| Formula | Space group | Theory | Shear modulus G [GPa] |
|---|---|---|---|
| AlP3H14C8O9 | R-3 | ML-r2SCAN+rVV10 | 14 |
| Hf2B2As | R-3m | ML-LDA | 151 |
| MgGa2Se4 | R-3m | ML-r2SCAN+rVV10 | 20 |
| V2ZnBaO7 | P21/c | ML-r²SCAN | 25 |
| hexagonal MnK2F6 | - | ML-r²SCAN | 15 |
| CrFeErO4 | Imma | ML-r2SCAN+U | 59 |
| ZnMg2Ba | Cmcm | ML-r²SCAN | 15 |
| Zr5Si4 | P-3m1 | ML-r2SCAN+D4 | 84 |
| Mn7CrO16 | P2/m | ML-r2SCAN+U | 69 |
| LiTlS2 | I-42d | ML-r²SCAN | 16 |
| In4ZnHgSe8 | F-43m | ML-r2SCAN+rVV10 | 21 |
| BeCd2MgTe4 | I-4 | ML-r2SCAN+rVV10 | 18 |
| InHfNi2B | P4/mmm | ML-r²SCAN | 71 |
| ZrSc7B16 | P6/mmm | ML-r²SCAN | 214 |
| Sc3TcC4 | Immm | ML-r²SCAN | 137 |
| Zn3Sr4Ge | C2/m | ML-r²SCAN | 15 |